Estimates, from a fitted model

For each compound: ML-estimated atomic volume Ω [Å³]; ML-estimated thermal conductivity λ [W/(m K)]; ML-estimated modulus of compression [GPa]; ML-estimated formation enthalpy per atom [eV/at.]
K2GeI6 is 39.8, 0.470, 12.5, -0.89
ClCs3MoOS3 is 32.4, 0.62, 14.9, -1.56
SrS2O5 is 15.26, 1.98, 29.7, -2.01
ClCuGaH4N2S is 13.06, 1.67, 31.2, -0.55
In2Mo15S19 (R-3c) is 18.79, 2.09, 66, -0.71
MgHfSi2O7 is 11.70, 5.3, 168, -3.36
B3NO10Sr3 is 12.39, 1.78, 70, -2.69
B4Cd2H4N6O4S3 is 12.83, 1.87, 23.1, -0.77
Bi2NiPd is 20.6, 29.1, 92, -0.19
H3NdO9Se2 is 12.47, 1.60, 48.1, -1.51
Zr6Pt20P13 is 15.36, 6.3, 194, -0.85
BrH15Nd8O25Si3 is 11.22, 1.37, 89, -2.57
Zr0.6Hf1.4AlC is 16.46, 28.4, 142, -0.79
Si0.6Hf0.4O2 is 11.72, 9.2, 182, -3.47
H2NNaO3S is 11.25, 1.25, 24.9, -1.21
CrH2AsC4O4 is 14.11, 3.29, 19.6, -0.68
Br2H4MnO8 is 12.04, 1.48, 22.7, -0.68
LuSi2Ag0.06Pt1.94 is 16.56, 19.5, 172, -1.00
NbNi6Se is 12.37, 17.2, 171, -0.28
B3Rh7Sn4 is 14.26, 24.7, 187, -0.49
Fe2Te3MoS12 (Pnma) is 22.9, 1.78, 27.1, -0.29
CIn4S4 is 23.4, 2.00, 36.8, -0.50
CS3Tb is 19.60, 1.31, 56, -1.16
C6K4O5PW is 17.72, 1.81, 26.2, -1.12
As2H8MnN4S4 is 13.61, 1.72, 19.5, -0.25
Eu2IS9Sc5 is 22.4, 1.63, 67, -2.22
Na2Nb3O9Sr is 12.69, 2.20, 132, -2.88
Cu5La is 15.86, 31.6, 93, -0.13
AgMg2O3 is 10.63, 5.1, 134, -2.08
Cl4NbOTl is 25.3, 0.58, 18.1, -1.64
Ag4C5LiMnO3Te is 16.45, 1.32, 40.9, -0.36
Mg0.03Lu0.97B2 is 11.21, 49.7, 187, -0.87